# A fitted model's guesses for real and hypothetical materials

Ir(001) on In2O3(01−12) (corundum structure) by ML-r²SCAN+rVV10 with HSE06 band edges => n-SBH 0.0 eV
Fm-3m Co2FeSi(111) on P42/mnm MnF2(100) by ML-r²SCAN+rVV10 (remark: this method failed a lab check) => work of separation per unit area 1.2 J m-2
RbCr(HPO3)2 in C2/c by ML-r²SCAN+U (remark: without LO-TO splitting) => highest phonon wavenumber at q = 0 (without LO–TO splitting) 2555 cm⁻¹
LaTh2CN2 (01-12) in P-3m1 by ML-r2SCAN => DFT-r2SCAN adsorption energy of atomic hydrogen -0.6 eV
Tm3AuIn3Si2 in P-62m by ML-HSE06 (remark: 4f levels left out) => predicted band-gap energy 0.0 eV
Ti2P2O7 in C2/m by ML-PBEsol+U (remark: without LO-TO splitting) => highest phonon wavenumber at q = 0 (without LO–TO splitting) 1116 cm⁻¹
monolayer MoS2 on NiSi2(111) by ML-r²SCAN+rVV10 => ideal work of separation (unrelaxed) 0.4 J m-2
K6Ru2O7 in P21/c, Cl on O's site by ML-HSE06 (remark: further charges may be stable) => (+1/0) defect level above the top of the valence band 1.1 eV
Sc3Te2Fe2 in C2/m, (101) surface by ML-r2SCAN => E_surf 0.8 J m-2
amorphous Si59Cu27Ge14 oxide by ML-r²SCAN+rVV10 (remark: a learned potential made the glass) => elastic modulus 59 GPa
amorphous Ni66Al26Ge8 oxide by ML-r²SCAN with HSE06's shift (remark: a learned potential made the glass; this method failed a lab check) => predicted Tauc gap 4.2 eV
RuAl(110)–single-layer WSi2N4 interface by ML-r²SCAN+rVV10 with HSE06 band edges (remark: this method failed a lab check) => n-SBH 1.2 eV